Estimated by a model fitted to DFT

3C-SiC, interstitially diffusing Co carrying total charge +2 / ML-estimated r2SCAN / activation energy for migration 2.4 eV
monoclinic HfO2 (P21/c), complex of B at a site normally held by Hf and F occupying one O site at nearest-neighbour separation / ML-estimated HSE06 / binding energy of the pair in charge state 0 0.89 eV
α-Al2O3, nearest-neighbor pair of substitutional nitrogen on the oxygen sublattice and a Lu_Al substitution / estimated HSE06 / binding energy (positive if they attract) (Lu_Al(0) + N_O(-1) → Lu_Al–N_O(-1)) -0.2 eV